Machine-learning estimates, not calculations

1. 4H-carborundum, complex formed by substitutional Sn on the Si site and interstitial vanadium: estimated HSE06 complex binding energy (Sn_Si[0] + vanadiumᵢ[2+] -> (Sn_Si-vanadiumᵢ)[2+], energy released on pairing) 0.16 eV
2. HfO2 [Pca21], Sn_Hf-Ti_Hf pair: estimated HSE06 fixed-charge binding energy (q = -4) -0.31 eV